These calculated values have been blurred a little, so none is exact.

[approximate r2SCAN] The lowest energy found relative to the nearest pair (charge -3, 4.61 Å apart) for a defect pair of a lithium-on-zinc substitution and the zinc vacancy in Ga1 In1 O4 Zn1 (P2/m, ordered mixed crystal) is about -0.25 eV.
Within the approximate r2SCAN approximation, the lowest energy found relative to the nearest pair (charge -3, 4.47 Å apart) for a defect pair of a nitrogen-on-oxygen substitution and a strontium-on-zirconium substitution in monoclinic ZrO<sub>2</sub> takes the value -0.4 eV.
The approximate r2SCAN value of the lowest energy found relative to the nearest pair (charge +3, 4.64 Å apart) for a defect pair of a hafnium-on-lanthanum substitution and the oxygen vacancy in hexagonal La<sub>2</sub>O<sub>3</sub> (P-3m1) is 0.98 eV.
What does approximate r2SCAN give for the lowest energy found relative to the nearest pair (charge -3, 4.56 Å apart) of a defect pair of a calcium-on-zirconium substitution and a lanthanum-on-zirconium substitution in monoclinic ZrO<sub>2</sub>? about 0.0 eV.
What does approximate r2SCAN give for the lowest energy found relative to the nearest pair (charge -1, 3.55 Å apart) of a defect pair of a chlorine-on-oxygen substitution and a lithium-on-gallium substitution in monoclinic Ga<sub>2</sub>O<sub>3</sub>? about 1.25 eV.
Method: approximate r2SCAN; property: lowest energy found relative to the nearest pair (charge +1, 4.52 Å apart); structure: a defect pair of substitutional indium and substitutional sulfur in diamond cubic Si (Fd-3m); value: 1.1 eV.
In the case of a defect pair of substitutional carbon and a single vacancy in Si-I, the lowest energy found relative to the nearest pair (charge 0, 3.85 Å apart) from approximate r2SCAN is about 0.1 eV.
For B on Si's site next to a vacancy of O in Si2N2O (Cmc21), the approximate r2SCAN lowest energy found relative to the nearest pair (charge +1, 3.69 Å apart) is 2.84 eV.
Note on a defect pair of a germanium-on-gallium substitution and a phosphorus-on-nitrogen substitution in hexagonal GaN: lowest energy found relative to the nearest pair (charge +1, 3.74 Å apart) with approximate r2SCAN is about 0.00 eV.
For N on O's site next to S on O's site in beta-Ga2O3 (C2/m), the lowest energy found relative to the nearest pair (charge -1, 4.41 Å apart) at the approximate r2SCAN level of theory is about 0.12 eV.
Approximate r2SCAN lowest energy found relative to the nearest pair (charge 0, 4.77 Å apart) for a defect pair of a carbon-on-oxygen substitution and a tungsten-on-hafnium substitution in baddeleyite-type HfO<sub>2</sub> (remark: C_O–W_Hf can rearrange into a lower defect): about 3.74 eV.
